# ML estimates for known or invented materials

Calculations on Pt₇Rh₁₁Sb₇W (space group Pm3̄m) with ML-DFT (r2SCAN) (remark: without LO-TO splitting) yield a top optical phonon of 207 cm⁻¹.
Calculations on CrTa₄W₃ (space group P4/mmm) with ML-DFT (r2SCAN) (remark: without LO-TO splitting) yield a top optical phonon of 253 cm⁻¹.
Calculations on TaIr7 (space group P4/mmm) with ML-DFT (r2SCAN) (remark: without LO-TO splitting) yield a top optical phonon of 207 cm⁻¹.
Calculations on CuS₃ScSn (space group Cmcm) with ML-DFT (r2SCAN) (remark: without LO-TO splitting) yield a top optical phonon of 325 cm⁻¹.
Calculations on Sr2YBiO6 (space group C2/m) with ML-DFT (r2SCAN) (remark: without LO-TO splitting) yield a top optical phonon of 675 cm⁻¹.
Calculations on GdO₈V₂Y (space group I4̄m2) with ML-DFT (r2SCAN) (remark: without LO-TO splitting) yield a top optical phonon of 912 cm⁻¹.
With ML-r2SCAN+U, we obtain for Ca₈O₂₄Re₃Ti₅ (space group P1̄) (remark: without LO-TO splitting) a top optical phonon of 816 cm⁻¹.
With ML-r2SCANh, we obtain for ordered Ga₀.₅Al₀.₅P (space group P4̄m2) (remark: without LO-TO splitting) a top optical phonon of 445 cm⁻¹.
With ML-DFT (r2SCAN), we obtain for C₃Ga₂Hf₅ (space group R3̄m) (remark: without LO-TO splitting) a top optical phonon of 622 cm⁻¹.
With ML-PBE0, we obtain for HgCl2 (space group P213) (remark: without LO-TO splitting) a top optical phonon of 285 cm⁻¹.
With ML-DFT (r2SCAN), we obtain for Sr3GaN3 (space group Cmcm) (remark: without LO-TO splitting) a top optical phonon of 613 cm⁻¹.
With ML-DFT (r2SCAN), we obtain for Fe₂Pb₂Zr (space group I4/mmm) (remark: without LO-TO splitting) a top optical phonon of 236 cm⁻¹.